Q: What does ML-r2SCAN+rVV10 give for TaAs (101) [I4₁md] deposited on TiSi₂ (001) [Fddd] (remark: this method failed a lab check)?
A: The work of separation is 3.02 J/m².

Task: estimate the ML-r2SCAN+rVV10 result for Cu₂O (110) [Pn3̄m] deposited on TiS₂ (0001) [P3̄m1], coincidence cell 2 (remark: this method failed a lab check).
Answer: work of separation 1.04 J/m²

Task: estimate the ML-r2SCAN+rVV10 result for La₂Pd₂O₅ (100) [P4₂/m] deposited on SrSe (100) [Fm3̄m] (remark: this method failed a lab check).
Answer: work of separation 0.88 J/m²

Task: estimate the ML-r2SCAN+rVV10 result for BiOBr (001) [P4/nmm] deposited on Ba₄As₂O (001) [I4/mmm], coincidence cell 2 (remark: this method failed a lab check).
Answer: work of separation 0.38 J/m²

Q: What does ML-r2SCAN+rVV10 give for Bi₂Te₂S (0001) [R3̄m] deposited on Ca₂AsI (0001) [R3̄m] (remark: this method failed a lab check)?
A: The work of separation is 0.14 J/m².

Q: What does ML-r2SCAN+rVV10 give for SrNb₂O₆ (011) [P2₁/c] deposited on 4H SiC (101̄0), coincidence cell 3 (remark: this method failed a lab check)?
A: The work of separation is 1.67 J/m².

Task: estimate the ML-r2SCAN+rVV10 result for CaSnO₃ (001) [Pnma] deposited on Hf₅Te₄ (110) [I4/m] (remark: this method failed a lab check).
Answer: work of separation 1.84 J/m²

Q: What does ML-r2SCAN+rVV10 give for MoO₂ (100) [P2₁/c] deposited on SnNb₂O₆ (100) [C2/c] (remark: this method failed a lab check)?
A: The work of separation is 0.73 J/m².

Task: estimate the ML-r2SCAN+rVV10 result for Fm-3m Li2S(111) on I4/mmm Pr2O2Te(101), fit 2 (remark: this method failed a lab check).
Answer: work of separation 0.95 J/m²

Q: What does ML-r2SCAN+rVV10 give for SiC (110) [F4̄3m] deposited on CuInTe₂ (001) [I4̄2d], coincidence cell 3 (remark: this method failed a lab check)?
A: The work of separation is 1.49 J/m².

Task: estimate the ML-r2SCAN+rVV10 result for Bi₂Se₃ (0001) [R3̄m] deposited on HgF₂ (111) [Fm3̄m] (remark: this method failed a lab check).
Answer: work of separation 0.40 J/m²

Task: estimate the ML-r2SCAN+rVV10 result for Sr₃Sn₂O₇ (100) [Cmcm] deposited on ErNiSb (100) [F4̄3m] (remark: this method failed a lab check).
Answer: work of separation 1.14 J/m²

Q: What does ML-r2SCAN+rVV10 give for CdCN₂ (011̄2) [R3̄m] deposited on ZrSi₂ (010) [Cmcm] (remark: this method failed a lab check)?
A: The work of separation is 1.88 J/m².

Task: estimate the ML-r2SCAN+rVV10 result for ZrSiS (001) [P4/nmm] deposited on LaZn (110) [Pm3̄m] (remark: this method failed a lab check).
Answer: work of separation 1.50 J/m²

Task: estimate the ML-r2SCAN+rVV10 result for Zr (0001) [P6₃/mmc] deposited on CoGa₃ (001) [P4₂/mnm] (remark: this method failed a lab check).
Answer: work of separation 3.78 J/m²

Q: What does ML-r2SCAN+rVV10 give for BaZrN₂ (001) [P4/nmm] deposited on V₂O₅ (001) [P2₁/m] (remark: this method failed a lab check)?
A: The work of separation is 1.25 J/m².

Q: What does ML-r2SCAN+rVV10 give for Y₂C (0001) [R3̄m] deposited on SrWO₄ (001) [I4₁/a] (remark: this method failed a lab check)?
A: The work of separation is 1.76 J/m².

Task: estimate the ML-r2SCAN+rVV10 result for P212121 BaSiO3(001) on I4/mmm Ba2ZrO4(001) (remark: this method failed a lab check).
Answer: work of separation 0.81 J/m²

Q: What does ML-r2SCAN+rVV10 give for RuAs₂ (001) [Pnnm] deposited on InTe (100) [Fm3̄m] (remark: this method failed a lab check)?
A: The work of separation is 1.47 J/m².

Task: estimate the ML-r2SCAN+rVV10 result for AlInP₂ (112) [P4̄m2] [zincblende (110)] deposited on GaF₃ (011̄2) [R3̄c] (remark: this method failed a lab check).
Answer: work of separation 1.04 J/m²

Q: What does ML-r2SCAN+rVV10 give for P4/mmm MnAl(101) on I4/mmm TiGa3(112) (remark: this method failed a lab check)?
A: The work of separation is 3.13 J/m².

Q: What does ML-r2SCAN+rVV10 give for MgAl₂Se₄ (0001) [R3̄m] deposited on CdTe (100) [F4̄3m] (remark: this method failed a lab check)?
A: The work of separation is 0.21 J/m².

Q: What does ML-r2SCAN+rVV10 give for Ra (110) [Im3̄m] deposited on InN (101̄0) [P6₃mc] (remark: this method failed a lab check)?
A: The work of separation is 1.78 J/m².

Task: estimate the ML-r2SCAN+rVV10 result for CaTe (100) [Fm3̄m] deposited on B₂O₃ (011̄1) [P3₁21] (remark: this method failed a lab check).
Answer: work of separation 0.35 J/m²